- hexagonal Ca3GeSi2S9 (space group P63/m, #176): ML-hybrid DFT (HSE06) electronic dipole polarizability 45.9 Å³ per formula unit
- SrCaBi4O8 (space group C2): ML-r2SCAN and r2SCAN+rVV10 electronic dipole polarizability 33.4 Å³ per formula unit
- tetragonal Be2LiAg2F7 (space group P-421m, #113): ML-DFT (r2SCAN) electronic dipole polarizability 10.4 Å³ per formula unit
- LaTiSbO6 (space group P-1): ML-DFT (r2SCAN) electronic dipole polarizability 15.0 Å³ per formula unit